Neural-network predictions for materials that may not exist.

A neutral V_Fe center in Pt2PdFe3 (P4/mmm) (Fe-rich) was studied in ML-r²SCAN, where its ΔEf equals 1.28 eV.
Rh3Co3Al5Mn (P21) was studied in ML-r²SCAN, where its ħω_p equals 3.05 eV.